orthorhombic HoPa7CrCu3O23 [Cmc2_1], (1 1 0) surface plane | ML-r²SCAN+U (remark: 4f levels left out) | ionization potential: 5.29 eV
trigonal Sm2Ti3Si2O13 [P312], (11-20) surface plane | ML-DFT-r2SCAN (remark: 4f levels left out) | ionization potential: 7.19 eV
tetragonal SrMg2O3 [P4_2/mnm], (1 1 0) surface plane | ML-DFT-r2SCAN | ionization potential: 4.32 eV
monoclinic Rb2SnBr4 [P2_1/m], (1 0 1) surface plane | ML-DFT-r2SCAN | ionization potential: 5.75 eV
rhombohedral BMgGaO3 [R3m], (11-20) surface plane | ML-DFT-r2SCAN | ionization potential: 4.75 eV
K2CuVS4 [Fddd], (011) surface | ML-r²SCAN+rVV10 | ionization potential: 4.24 eV
monoclinic ordered Bi2Se0.5S2.5 [P2_1/m], (0 1 1) surface plane | ML-r²SCAN+rVV10 | ionization potential: 5.75 eV
triclinic Th7Pb3O20 [P-1], (0 0 1) surface plane | ML-DFT-r2SCAN | ionization potential: 6.11 eV
monoclinic Ca2SnVO6 [P2_1/c], (1 1 -3) surface plane | ML-r²SCAN+U | ionization potential: 5.09 eV
Tl2GeO4 [P21/c], (001) surface | ML-DFT-r2SCAN | ionization potential: 6.18 eV
monoclinic Cs2ZnSnS4 [C2], (1 1 -1) surface plane | ML-r²SCAN+rVV10 | ionization potential: 4.95 eV
tetragonal TlSmMo2O8 [P4/nnc], (2 1 0) surface plane | ML-DFT-r2SCAN (remark: 4f levels left out) | ionization potential: 7.19 eV
Ba2GeS4 [P21], (101) surface | ML-r²SCAN+rVV10 | ionization potential: 4.95 eV
monoclinic cesium disulfate (Cs2S2O7) [C2/c], (1 0 0) surface plane | ML-DFT-r2SCAN | ionization potential: 6.79 eV
triclinic Lu6MnIn5O18 [P-1], (0 1 -1) surface plane | ML-DFT-r2SCAN | ionization potential: 4.99 eV
cubic cesium fluorosilicate (Cs2SiF6) [Fm-3m], (1 1 1) surface plane | ML-DFT-r2SCAN | ionization potential: 7.90 eV